{"formula": "cubic NiAl(110)/orthorhombic GeSe(100)", "xc": "ML-r2SCAN+rVV10", "remark": "this method failed a lab check", "work of separation per unit area [J/m^2]": 0.99}
{"formula": "monoclinic Sr2B2O5(100)/polar orthorhombic ZrO2(100)", "xc": "ML-r2SCAN+rVV10", "remark": "this method failed a lab check", "work of separation per unit area [J/m^2]": 1.19}
{"formula": "monoclinic Y2SiO5(20-1)/rhombohedral CaGa2As2(11-20), coincidence cell 3", "xc": "ML-r2SCAN+rVV10", "remark": "this method failed a lab check", "work of separation per unit area [J/m^2]": 1.02}
{"formula": "CaCu5-type YCo5(10-10)/orthorhombic SrCO3(001), coincidence cell 3", "xc": "ML-r2SCAN+rVV10", "remark": "this method failed a lab check", "work of separation per unit area [J/m^2]": 0.96}
{"formula": "A15 Cr3Si(111)/orthorhombic CaTi2O4(001)", "xc": "ML-r2SCAN+rVV10", "remark": "this method failed a lab check", "work of separation per unit area [J/m^2]": 2.84}
{"formula": "cubic CdF2(110)/trigonal SrZn2As2(0001)", "xc": "ML-r2SCAN+rVV10", "remark": "this method failed a lab check", "work of separation per unit area [J/m^2]": 1.00}
{"formula": "cubic PtAl(111)/hexagonal LaGa2(0001)", "xc": "ML-r2SCAN+rVV10", "remark": "this method failed a lab check", "work of separation per unit area [J/m^2]": 3.37}
{"formula": "tetragonal CoGa3(100)/tetragonal CuGaS2(101)", "xc": "ML-r2SCAN+rVV10", "remark": "this method failed a lab check", "work of separation per unit area [J/m^2]": 1.37}
{"formula": "NaCl-type NaI(100)/hexagonal AlN(10-10)", "xc": "ML-r2SCAN+rVV10", "remark": "this method failed a lab check", "work of separation per unit area [J/m^2]": 0.61}
{"formula": "orthorhombic Cu2GeTe3(010)/orthorhombic Sr3P4(110)", "xc": "ML-r2SCAN+rVV10", "remark": "this method failed a lab check", "work of separation per unit area [J/m^2]": 0.81}
{"formula": "Fm-3m BaF2(110) on Fm-3m Cu(111)", "xc": "ML-r2SCAN+rVV10", "remark": "this method failed a lab check", "work of separation per unit area [J/m^2]": 0.56}
{"formula": "orthorhombic InI(010)/cubic ZnTe(100)", "xc": "ML-r2SCAN+rVV10", "remark": "this method failed a lab check", "work of separation per unit area [J/m^2]": 0.39}
{"formula": "cubic NaF(100)/monoclinic BiVO4(010)", "xc": "ML-r2SCAN+rVV10", "remark": "this method failed a lab check", "work of separation per unit area [J/m^2]": 0.50}
{"formula": "Cmc21 ZrGeTe4(010) on P-3m1 BaMg2Sb2(0001)", "xc": "ML-r2SCAN+rVV10", "remark": "this method failed a lab check", "work of separation per unit area [J/m^2]": 0.40}
{"formula": "Immm K2PtS2(011) on R-3m Ba3Nb2O8(01-12)", "xc": "ML-r2SCAN+rVV10", "remark": "this method failed a lab check", "work of separation per unit area [J/m^2]": 0.59}
{"formula": "R-3m KPrS2(10-14) on R-3 Nb3Te4(10-11)", "xc": "ML-r2SCAN+rVV10", "remark": "this method failed a lab check", "work of separation per unit area [J/m^2]": 0.54}
{"formula": "orthorhombic YSi(111)/orthorhombic Y3TaO7(010)", "xc": "ML-r2SCAN+rVV10", "remark": "this method failed a lab check", "work of separation per unit area [J/m^2]": 1.27}
{"formula": "rhombohedral BaSnF6(11-20)/trigonal CaCd2Sb2(0001)", "xc": "ML-r2SCAN+rVV10", "remark": "this method failed a lab check", "work of separation per unit area [J/m^2]": 0.29}
{"formula": "trigonal La2O2Se(0001)/hexagonal WC(10-11), coincidence cell 3", "xc": "ML-r2SCAN+rVV10", "remark": "this method failed a lab check", "work of separation per unit area [J/m^2]": 2.27}
{"formula": "cubic CaS(100)/orthorhombic KCuO2(010)", "xc": "ML-r2SCAN+rVV10", "remark": "this method failed a lab check", "work of separation per unit area [J/m^2]": 0.20}
{"formula": "rhombohedral perovskite LaCuO3(01-12)/cubic Si(100)", "xc": "ML-r2SCAN+rVV10", "remark": "this method failed a lab check", "work of separation per unit area [J/m^2]": 5.24}
{"formula": "Pu2C3-type Y2C3(110)/rhombohedral MgAl2Se4(0001)", "xc": "ML-r2SCAN+rVV10", "remark": "this method failed a lab check", "work of separation per unit area [J/m^2]": 0.67}
{"formula": "tetragonal SnO2(110)/cubic RbH(110), coincidence cell 3", "xc": "ML-r2SCAN+rVV10", "remark": "this method failed a lab check", "work of separation per unit area [J/m^2]": 1.33}
{"formula": "cubic LaS(100)/cubic Ir(100), coincidence cell 3", "xc": "ML-r2SCAN+rVV10", "remark": "this method failed a lab check", "work of separation per unit area [J/m^2]": 3.18}
{"formula": "ζ-Fe2N-type W2C(111)/orthorhombic CuSe2(010)", "xc": "ML-r2SCAN+rVV10", "remark": "this method failed a lab check", "work of separation per unit area [J/m^2]": 3.32}
{"formula": "hexagonal V2AlC(0001)/TiO2(101) [I41/amd]", "xc": "ML-r2SCAN+rVV10", "remark": "this method failed a lab check", "work of separation per unit area [J/m^2]": 2.61}
{"formula": "P42/mnm TiO2(100) on Pm-3m Ca3PN(110)", "xc": "ML-r2SCAN+rVV10", "remark": "this method failed a lab check", "work of separation per unit area [J/m^2]": 0.94}
{"formula": "hexagonal NiAs(10-10)/face-centered cubic Pt(100)", "xc": "ML-r2SCAN+rVV10", "remark": "this method failed a lab check", "work of separation per unit area [J/m^2]": 3.19}
{"formula": "R-3m Ca2AsI(0001) on Fm-3m CaS(100)", "xc": "ML-r2SCAN+rVV10", "remark": "this method failed a lab check", "work of separation per unit area [J/m^2]": 0.16}
{"formula": "rhombohedral Sb(01-15)/bixbyite-type Pr2O3(100)", "xc": "ML-r2SCAN+rVV10", "remark": "this method failed a lab check", "work of separation per unit area [J/m^2]": 0.76}
{"formula": "cubic PbTe(111)/tetragonal Ba2ZnN2(101), coincidence cell 4", "xc": "ML-r2SCAN+rVV10", "remark": "this method failed a lab check", "work of separation per unit area [J/m^2]": 1.15}
{"formula": "tetragonal SrMoO4(101)/cubic GaAs(100)", "xc": "ML-r2SCAN+rVV10", "remark": "this method failed a lab check", "work of separation per unit area [J/m^2]": 0.65}